Output of a DFT surrogate for real and hypothetical materials (not first-principles results):

ML-r2SCAN+rVV10 run on SrZnCl4 (Pbcn), (001) surface finished: predicted surface band gap = 5.2 eV
ML-r2SCAN+rVV10 run on cubic Cd3MnSe4 (No. 215), (331) face finished: predicted surface band gap = 0.9 eV
ML-r2SCAN meta-GGA run on Gd2O2(CN2) (P2221), (120) surface finished: predicted surface band gap = 3.3 eV
ML-r2SCAN meta-GGA run on AgAlS2 (C2/c), (31-2) surface finished: predicted surface band gap = 2.2 eV